Estimates, from a fitted model

# ML-estimated electrical resistivity ρ [μΩ cm]; ML-estimated volume per atom [Å³]; ML-estimated enthalpy of formation [eV/atom]
AlCu3 = 5.1 12.40 -0.18
MgFe3O = 101 11.44 -0.77
Eu7Ni4Rh13 = 62 17.36 -0.43
DyFe2B2Cr = 103 11.73 -0.38
Ag5Ge3 (space group P63/mcm) = 34.6 17.55 0.06
SrVMg3 = 67 25.8 0.04
Ti2Al4Fe4C7 = 124 10.27 -0.32
ErP2Pt2 = 52 16.19 -1.04
MoNb2 = 10.9 17.08 -0.09
Yb0.01Lu0.99 = 65 29.7 -0.12
KSn2As2 = 190 28.2 -0.35
AgC12 = 20.5 9.50 0.25
LaSi2Ag3 = 55 19.45 -0.33
Rb(IrO3)2 = 318 14.37 -1.00
Yb2Si = 108 26.2 -0.59
Co3Cu2 = 8.4 11.41 0.05
Tb3Si4B10Ir29 = 84 13.15 -0.49
Sr11Sc6O3 = 99 33.0 -0.92
HoFe2B2C = 93 10.85 -0.46
HoZnAu = 44.0 20.3 -0.71
SrCo2Sb2 = 79 21.1 -0.46
V2Ga0.1GeC0.9 (space group P63/mmc) = 46.5 12.03 -0.49
Mn2Sb0.9Bi0.1 = 355 18.26 -0.10
CoNiTiGe = 178 12.52 -0.56
Os5Ge3 = 180 14.40 0.02
SrAuSn3 = 30.0 26.9 -0.46
HoMn4Si12 = 120 13.47 -0.33
NaCo3P = 111 13.09 -0.32
Sm0.02Zr0.98SiPt = 380 16.26 -1.20
Zr3Ge2 (space group P4/mbm) = 83 19.33 -0.91
Ba0.9Sr0.1Co2As2 = 70 19.85 -0.64
Al5Pt3Dy2 = 39.7 17.69 -1.02